Output of a DFT surrogate for known or invented materials (not first-principles results).

[ML-r²SCAN+U] Li₂MnGeMo₂O₁₀ (P1̄): frequency of the highest polar LO mode = 961 1/cm
[ML-r2SCAN] ZrNbRh6 (P4/mmm): imaginary part of the dielectric function at 633 nm = 37.1
[ML-r2SCAN] Y₅O₇ (C2/m): minimum plasma energy ħω_p = 0.79 eV
[ML-r2SCAN] Y₂Ir₄ZnGe₃ (P4̄m2): unscreened free-carrier plasma energy ħω_p = 3.89 eV
[ML-r2SCAN] Y₆IrCu₅ (Cmmm): A^U = 0.033
[ML-r2SCAN] Co₄RhPt₃ (C2/m): colour parameter L* = 85.3
[ML-r²SCAN+rVV10] RbVS₆ (Cc): electron DOS effective mass = 8.4 m₀
[ML-r2SCAN] Nd₂Te (I4/mmm): volume-normalised absorption cross-section of a small spherical particle in water over 700–1350 nm = 6.78 μm²/μm³
[ML-r2SCAN] In₂PuF₆ (P2/m): ferromagnetic stabilization energy relative to the lowest competing magnetic order = -2 meV per magnetic atom
[ML-r²SCAN+rVV10 shifted to the HSE06 gap] NbOCl₃ (P4̄2₁m): real part of the refractive index at 589 nm with the electric field perpendicular to c = 2.12
[ML-r2SCAN] MnFe₂Hf (Fm3̄m): shear sound velocity = 2.33 km s⁻¹
[ML-r2SCAN] Si₃TcMoIr₃ (P3̄m1): electronic density of states at the Fermi level N(E_F) = 0.391 per eV per atom
[ML-r2SCAN] Ta₂NiH₃ (Fd3̄m): average volume per atom = 9.23 A^3/atom
[ML-r²SCAN+rVV10] amorphous Si₀.₇₁Al₀.₂₄P₀.₀₅O₁.₉₀₅ (remark: a learned potential made the glass): bond length averaged over all bonds = 1.645 Å
[ML-r2SCAN] CuMg₇Zn₄ (C2/m): minimum plasma energy ħω_p = 6.13 eV
[ML-r²SCAN+rVV10] SrRuSb2 (P4/nmm): formation energy with SOC = -0.60 eV per atom
[ML-r2SCAN] N3Ni5Al (Cmmm): cohesive energy = 4.72 eV per atom
[ML-r2SCAN] Ti₃FeCo₄ (P4/mmm): electron spin polarisation at ε_F = 53 %
[ML-r²SCAN+U shifted to the HSE06 gap] NaU₂O₆ (Pnn2): birefringence at 589 nm = 0.0241
[ML-r²SCAN+U] Ba₃NiNb₂O₉ (P3̄m1): logarithmic derivative of the magnetic moment with respect to volume = -0.01
[ML-r2SCAN] Sc2Zn16CoPd3Ru18 (Cmmm): stiffness coefficient c66 = 62.4 GPa
[ML-r2SCAN] Sr₅Al₃ZnCu₃Pd (P1): interband ε_2 at 5 eV = 3.72
[ML-r2SCAN] Zr₄VSnGe₆Ru₄ (Pm): lowest of the three principal unscreened plasma energies = 1.39 eV
[ML-r2SCAN] Y₃IrIn (Fmmm): −Re(ε)/Im(ε) at a wavelength of 633 nm = 0.12